{"compound": "ScGa6(13-41) surface", "space_group": "R-3", "method": "ML-r²SCAN", "work function [eV]": 4.18}
{"compound": "Tl3Cd2I7", "space_group": "Pbam", "method": "ML-r2SCAN+rVV10", "effective mass of electrons [mₑ]": 0.47}
{"compound": "V2AlC(0001) contact on Rb3AuO(110)", "method": "ML-r2SCAN+rVV10 with HSE06 band edges", "remark": "this method failed a lab check", "n-type SBH [eV]": 0.70}
{"compound": "Ba3PuRe2N8", "space_group": "P-3m1", "method": "ML-r²SCAN", "enthalpy of formation [eV atom⁻¹]": -0.97}
{"compound": "Ti(10-11)–ZrSe2 monolayer interface", "method": "ML-r2SCAN+rVV10", "work per unit area to rigidly separate the interface [J/m^2]": 2.79}
{"compound": "Ti4Ru5Sn", "space_group": "P4/mmm", "method": "ML-r²SCAN", "predicted E_gap [eV]": 0.00}
{"compound": "KHgF3", "space_group": "Pm-3m", "system": "fluorine vacancy diffusion, ion charge: -1, path: the easiest", "method": "ML-HSE06 on a learned potential's paths", "migration energy barrier [eV]": 0.10}
{"compound": "MoSe2(0001) on top of CdTe(110)", "method": "ML-r2SCAN+rVV10", "remark": "this method failed a lab check", "ideal work of separation (W_sep) [J/m^2]": 0.21}
{"compound": "Sc2O3-doped Ta2O5 glass (20 mol% Sc2O3)", "method": "ML-r2SCAN+rVV10", "remark": "a learned potential made the glass", "Young's modulus [GPa]": 98}
{"compound": "Nb4AlC3(0001) on top of cubic GaN(110)", "method": "ML-r2SCAN+rVV10", "remark": "this method failed a lab check", "ideal work of separation (W_sep) [J/m^2]": 3.29}
{"compound": "ZrO2-HfO2-Y2O3 glass (35.6 mol% HfO2 and 14.9 mol% Y2O3, balance ZrO2)", "method": "ML-r2SCAN with HSE06's shift", "remark": "a learned potential made the glass; this method failed a lab check", "predicted E_g (Tauc) [eV]": 5.25}
{"compound": "Ti(0001)–BiOI monolayer interface", "method": "ML-r2SCAN+rVV10", "work per unit area to rigidly separate the interface [J/m^2]": 1.22}
{"compound": "CaTe(100)/Sb2Se3(100)", "method": "ML-r2SCAN+rVV10 with HSE06 band edges", "ΔE_v (film relative to the substrate) [eV]": 0.75}
{"compound": "Y2Hg2SN4O14", "space_group": "P-3m1", "method": "ML-r²SCAN", "optical permittivity ε_opt": 3.06}
{"compound": "Y2CrO6(10-11) surface", "space_group": "P-3m1", "method": "ML-r²SCAN", "E_vac − E_VBM [eV]": 6.89}
{"compound": "La3Pd4In7(112) surface", "space_group": "C2/m", "method": "ML-r2SCAN+rVV10", "E_surf [J/m^2]": 1.11}
{"compound": "Ba2CaZnSe4", "space_group": "Pnnm", "method": "ML-r2SCAN+rVV10", "bulk modulus B [GPa]": 43.5}
{"compound": "BaAl2Cl8 (barium tetrachloroaluminate)", "space_group": "P2/c", "method": "ML-HSE", "optical permittivity ε_opt": 2.56}
{"compound": "fcc metallic rhodium", "system": "dilute Ti solute", "method": "ML-r²SCAN", "enthalpy of solution from the pure element [eV]": -2.68}
{"compound": "Os(0001) in contact with NbC(001)", "method": "ML-r2SCAN+rVV10", "remark": "this method failed a lab check", "separation work [J/m^2]": 3.68}
{"compound": "Mn4Fe10O21(100) surface", "space_group": "C2/c", "method": "ML-r²SCAN", "E_vac − E_VBM [eV]": 4.95}
{"compound": "HfCoP2", "space_group": "P63/mmc", "method": "ML-r²SCAN", "bulk resistivity at room temperature [micro-ohm cm]": 37.8}
{"compound": "Al with B in solid solution (800 K)", "method": "ML-r²SCAN", "free energy of grain boundary segregation [eV]": -0.77}
{"compound": "BaGe2O4", "space_group": "Pnma", "system": "(100) surface", "method": "ML-r²SCAN", "E_surf [J/m^2]": 0.42}